{"formula": "PbCaTe", "sg": "P4/nmm", "case": "paired Ca-on-Te and Te-on-Ca antisites, charge: 0", "xc": "ML-DFT (r2SCAN)", "swap energy ΔE_swap for two nearby atoms [eV]": 5.09}
{"formula": "glassy Ta₂O₅-doped TiO₂ (17.6 mol% Ta₂O₅)", "xc": "ML-r²SCAN with HSE06's shift", "remark": "a learned potential made the glass; this method failed a lab check", "predicted optical band gap (Tauc) [eV]": 4.13}
{"formula": "Ag₂OF", "sg": "Cmme", "xc": "ML-DFT (r2SCAN)", "plasma frequency [eV]": 1.97}
{"formula": "ordered Mg₀.₂₅Hg₀.₇₅Te", "sg": "P4̄3m", "xc": "ML-r²SCAN+rVV10", "predicted Eg [eV]": 0.33}